| formula | space group | case | method | remark | formation energy at the VBM for charge state +2 [eV] |
|---|---|---|---|---|---|
| LaCO | C2/m, monoclinic | N_O defect, in the growth that favours it most | ML-r2SCAN with HSE06 band edges | further charges may be stable | -2.04 |
| Mg2SeS | P3m1 | interstitial Se, in the growth that favours it most | ML-r2SCAN+rVV10 with HSE06 band edges | further charges may be stable | 0.50 |
| TiZnO3 | R3c, rhombohedral | Ti_Zn defect, in the growth that favours it most | ML-r2SCAN with HSE06 band edges | further charges may be stable | -6.45 |
| Ca2TiSe4 | Pbca | Se vacancy, in the growth that favours it most | ML-r2SCAN+rVV10 with HSE06 band edges | further charges may be stable | -0.61 |
| LuB3O6 | Ibam, orthorhombic | N_O defect, in the growth that favours it most | ML-r2SCAN with HSE06 band edges | further charges may be stable | 0.85 |
| BeNdAsO4 | P-42m, tetragonal | Vac_Be defect, in the growth that favours it most | ML-r2SCAN+rVV10 with HSE06 band edges | further charges may be stable | 1.75 |
| SnMgO3 | R-3, rhombohedral | Vac_Mg defect, in the growth that favours it most | ML-r2SCAN with HSE06 band edges | further charges may be stable | 2.73 |
| PuNa2CsCl6 | R3, rhombohedral | Pu_Cs defect, in the growth that favours it most | ML-r2SCAN+rVV10 with HSE06 band edges | further charges may be stable | -1.75 |
| BeCa2N2 | I4/mmm, tetragonal | Vac_Be defect, in the growth that favours it most | ML-r2SCAN with HSE06 band edges | further charges may be stable | 0.63 |
| Y2Ba3Ge3O12 | Ia-3d, cubic | N_O defect, in the growth that favours it most | ML-r2SCAN with HSE06 band edges | further charges may be stable | -0.12 |
| Al2GeSe | I-42d | Nb on Al's site, in the growth that favours it most | ML-r2SCAN with HSE06 band edges | further charges may be stable | 2.42 |
| ZnMo2O7 | P21 | Co on Zn's site, in the growth that favours it most | ML-r2SCAN with HSE06 band edges | further charges may be stable | -2.58 |